Surrogate-model predictions for known or invented materials (not simulated directly)

With ML-HSE06 on a learned potential's paths, we obtain for oxygen vacancy (Va_O) diffusion in ordered Hf0.75Ti0.25O2 (space group P-1) (ion charge: -2, path: the easiest) a migration barrier of 0.76 eV. With ML-DFT (r2SCAN), we obtain for amorphous Si55Ti37Al5Zr3 (remark: a learned potential made the glass) a density of 4.27 g/cm³. Calculations on Nd2GeO4Se (space group Pbcm) (at 300 K) with ML-DFT (r2SCAN) yield an isotopically pure lattice thermal conductivity of 2.76 W/(m K). Calculations on Sc on Hf's site in RbKHfO3 (space group C2/c) with ML-DD-RSH-CAM (remark: further charges may be stable) yield a transition level above valence band (+1/0) of 2.16 eV. Calculations on the (331) surface of MgHfCo2 (space group Fm-3m) with ML-DFT (r2SCAN) yield a work function of 3.93 eV. Calculations on ZrTi2IrPd5 (space group Pbam) with ML-DFT (r2SCAN) yield an estimated band gap of 0.00 eV. With ML-PBEsol+SOC, we obtain for Ti2ZnB2 (space group P-6m2) a resistivity at 300 K of 24.0 μΩ cm. Calculations on the (101) surface of Li3I2BrO9 (space group Cm) with ML-DFT (r2SCAN) yield a surface energy of 0.30 J/m2. Calculations on CuB2O4 (space group I-42d) with ML-r2SCAN, quasi-harmonic to first order yield a mean linear thermal expansion at 300 K by r2SCAN of 3.6 10⁻⁶/K. Calculations on MgNb4O8 (space group C2/m) with ML-DFT (r2SCAN) yield a formation energy of -2.67 eV/atom. With ML-hybrid DFT (HSE06), we obtain for MgNi2AsN (space group Cmcm) an estimated band gap of 0.00 eV. Calculations on the Td-MoTe2/monolayer WSi2N4 contact with ML-r2SCAN+rVV10 yield a unrelaxed work of separation of 0.27 J/m². Calculations on amorphous Y0.8Nd0.2O1.5 on a monolayer MoS2 substrate with ML-r2SCAN with hybrid band edges (remark: a learned potential made the glass; this method failed a lab check; 4f levels left out) yield an electron barrier of 3.46 eV. Calculations on amorphous Ge29Te19Se12S40 with ML-r2SCAN+D3 (remark: a learned potential made the glass) yield an estimated gap without tail states of 1.58 eV. Calculations on amorphous Er0.7Zr0.3O1.41N0.16 on a Si substrate with ML-r2SCAN with hybrid band edges (remark: a learned potential made the glass; this method failed a lab check; 4f levels left out) yield an electron barrier of 1.48 eV. With ML-DFT (r2SCAN), we obtain for Al5CrCuPd5 (space group C2/m) an estimated band gap of 0.00 eV. Calculations on SiO2/HfO2 (amorphous, oxide dipole layer with La/Rb = 50/50) with ML-DFT (r2SCAN) (remark: a learned potential made the glass; this method failed a lab check; the HfO2 is largely crystalline) yield a threshold shift of -1.364 V. Calculations on Sr2Y4MnMoN8 (space group Cmcm) with ML-DFT (r2SCAN) yield a plasma frequency of 0.92 eV. Calculations on amorphous As8Si11Te81 with ML-r2SCAN+D3 (remark: a learned potential made the glass) yield a formation energy of 0.09 eV/atom. Calculations on β-Al0.75In0.25GaO3/β-Al0.75In0.5Ga0.75O3 on β-Al0.25Ga1.75O3(001) with an ML model of a dielectric-dependent hybrid+SOC (remark: this method failed a lab check) yield a hole barrier from the first layer into the second of -0.17 eV. With ML-r2SCAN+rVV10, we obtain for ZrAl3(001) with a tetragonal BaTiO3(110) overlayer (remark: this method failed a lab check) a work of separation of 1.86 J/m². Calculations on Pb(111) on top of shcherbinaite-structured V2O5(001) with ML-r2SCAN+rVV10 (remark: this method failed a lab check) yield a work of separation of 0.70 J/m². With ML-r2SCAN+rVV10, we obtain for Au(001) on top of M′-fergusonite-structured YTaO4(−111) (remark: this method failed a lab check) a work of separation of 0.65 J/m². With ML-HSE06+SOC, we obtain for the junction between Ge1−xSnx (x = 0.03125) and Ge grown on Si0.25Ge0.75(001) (remark: this method failed a lab check) a hole barrier from the first layer into the second of 0.08 eV.